Predictions of a model fitted to DFT for real and hypothetical materials (not first-principles results).

formula & space group & method & modulus of elasticity in shear [GPa] \\
\hline
trigonal ordered InTe$_{0.25}$Se$_{0.75}$ & P$\bar{3}$m1, #164 & ML-r²SCAN+rVV10 & 14.7 \\
tetragonal Sr$_{3}$BN$_{3}$ & P4/mmm, #123 & ML-r2SCAN & 26.1 \\
tetragonal AlZn$_{11}$Sc$_{4}$ & P4/mmm, #123 & ML-r2SCAN & 46.5 \\
cubic TiTeS & F$\bar{4}$3m, #216 & ML-r2SCAN & 20.2 \\
orthorhombic ZrRbAsO$_{4}$ & Pnma, #62 & ML-r2SCAN & 34.6 \\
ZnTlAsO4 & Pbam & ML-r²SCAN+rVV10 & 16.4 \\
GdYO3 & Ama2 & ML-r2SCAN & 56 \\
tetragonal CsAsO$_{2}$N$_{2}$H$_{4}$ & P4$_{3}$2$_{1}$2, #96 & ML-r2SCAN & 10.2 \\
monoclinic Sn$_{2}$AgCa$_{8}$ & C2/m, #12 & ML-r2SCAN & 17.3 \\
TlTeSe3 & P21/c & ML-r2SCAN & 7.3 \\
orthorhombic Al$_{2}$Ga$_{3}$Hf & Cmmm, #65 & ML-r2SCAN & 40.7 \\
rhombohedral NiRb$_{4}$Te & R$\bar{3}$m, #166 & ML-r²SCAN+rVV10 & 4.18 \\
Ta4Zn3Cu3Ag2 & P-62m & ML-r2SCAN & 64 \\
tetragonal Zn$_{8}$Cd$_{14}$Mg$_{22}$S$_{9}$ & P$\bar{4}$m2, #115 & ML-r²SCAN+rVV10 & 27.5 \\
orthorhombic Zn$_{2}$CrK$_{3}$P$_{3}$ & Cmme, #67 & ML-r2SCAN & 16.5 \\
hexagonal BeNaSb & P6$_{3}$/mmc, #194 & ML-r2SCAN & 28.0 \\
hexagonal Sn$_{7}$Ag$_{8}$Ga$_{2}$Sc$_{2}$ & P6mm, #183 & ML-r2SCAN & 25.2 \\
triclinic VHf$_{3}$CaBa$_{2}$RbO$_{12}$ & P1, #1 & ML-r2SCAN & 80 \\
MgNiAl4 & R-3m & ML-r2SCAN & 48.2 \\
ZrNiBi & F-43m & ML-r2SCAN & 43.5 \\
trigonal WKO$_{2}$F & P3$_{1}$21, #152 & ML-r²SCAN+rVV10 & 74 \\
TiTaW2 & F-43m & ML-r2SCAN & 63 \\
hexagonal MgSc$_{3}$C$_{2}$ & P6$_{3}$/mmc, #194 & ML-PBEsol & 42.3 \\
cubic Al1 C6 N6 Rb2 Re1 & Fm-3m, cubic & ML-r²SCAN+rVV10 & 23.9 \\
orthorhombic W$_{4}$TaZr & Cmmm, #65 & ML-r2SCAN & 106 \\
trigonal NpRhSrO$_{6}$ & P$\bar{3}$1c, #163 & ML-r²SCAN+U & 35.4 \\
tetragonal Sc$_{2}$PtB$_{3}$C$_{3}$In & P4/mmm, #123 & ML-r2SCAN & 81 \\
Ni3Zn2AsO6 & R-3c & ML-r2SCAN & 61 \\
CuSi2 & C2/m & ML-r2SCAN & 50 \\
Gd2Ag7SnPt2Au5 & P42/mnm & ML-r2SCAN & 29.2 \\
monoclinic RbScH$_{2}$As$_{2}$O$_{8}$ & P2$_{1}$/c, #14 & ML-r2SCAN & 24.5 \\
orthorhombic Zn$_{8}$K$_{2}$As & Amm2, #38 & ML-PBEsol & 19.5 \\